# Surrogate-model predictions for known or invented materials (not first-principles results)

YNi/AlN(10-10) / ML-r2SCAN with HSE06 band edges (remark: this method failed a lab check) / φ$_{Bn}$ 2.6 eV